Surrogate-model predictions

| compound | case | theory | remark | acceptor level (0/-) above Ev [eV] |
|---|---|---|---|---|
| baddeleyite-type hafnium dioxide | defect pair of a tungsten-on-hafnium substitution and beryllium at an interstitial site (W_Hf–Beᵢ) | estimated HSE06 hybrid DFT | shallow levels aren't counted | 4.61 |